Learned estimates of DFT results for materials that may not exist (not simulated directly).

GeLa$_2$Br$_8$ (C2/m, No. 12)
functional: ML-r2SCAN+rVV10 shifted to the HSE06 gap
zero-frequency electronic refractive index: 2.13

CeTe$_2$S$_6$ (C2/m, No. 12)
functional: ML-r2SCAN+rVV10 shifted to the HSE06 gap
zero-frequency electronic refractive index: 3.28